CaCd4O5 in I4/m
functional: ML-DFT (PBEsol)
clamped-ion dielectric permittivity ε(∞): 6.09

tetragonal VWPt14 in P4/mmm
functional: ML-r2SCAN meta-GGA
ħω_p: 4.18 eV

Y3MgAl3 in C2/m
functional: ML-r2SCAN meta-GGA
G: 40.3 GPa

amorphous Ge76Al20Mg4 oxide
functional: an ML model of a learned potential
dens.: 3.20 g/cm³